SnZn2S4 in #82, S-on-Zn antisite defect (S(Zn)); ML-HSE06 (remark: further charges may be stable); (0/1-) charge transition level above the VBM: 1.88 eV
GaP in F-43m, Ga on P's site; ML-r2SCAN (remark: further charges may be stable); (0/1-) charge transition level above the VBM: 0.82 eV
RbGe3As3 in #62, Ni substitutional on As (Ni(As)); ML-HSE06 (remark: further charges may be stable); (0/1-) charge transition level above the VBM: 0.32 eV
ThCrBaN4 in #11, vanadium substitutional on Th; ML-r2SCAN (remark: further charges may be stable); (0/1-) charge transition level above the VBM: 1.99 eV